Machine-learning estimates for known or invented materials (not simulated directly).

ML-r²SCAN+rVV10 with HSE06 band edges run on R-3c RhF3(01-12) on Immm K2PtS2(013), fit 2 finished: valence band offset ΔEv (positive if lower in K2PtS2) = -1.21 eV
ML-r²SCAN with HSE06 band edges run on KVN2 (Cmce), v_N center (remark: further charges may be stable) finished: (+/0) level relative to the valence band maximum = 1.70 eV
ML-r2SCAN run on Rh3Ge (Pm-3n), paired Ge-on-Rh and Rh-on-Ge antisites, charge: 0 finished: energy cost of swapping two nearby atoms = 1.74 eV
ML-r²SCAN with HSE06 band edges run on Ra3Si6O9N4 (P3), V_O center (remark: further charges may be stable) finished: (+/0) level relative to the valence band maximum = 2.31 eV